Approximate values from a learned model for known or invented materials (not simulated directly).

Task: estimate the ML-r2SCAN+rVV10 shifted to the HSE06 gap result for Sr3SbP (space group Cmmm, No. 65).
Answer: estimated absorption onset relative to the band gap 0.310 eV